Estimated by a model fitted to DFT

Calculations on a nitrogen atom occupying an oxygen site next to an oxygen atom at an interstitial site in α-quartz SiO2 with surrogate HSE06 (remark: shallow levels aren't counted) yield a -1/-3 thermodynamic level (from VBM) of 6.1 eV.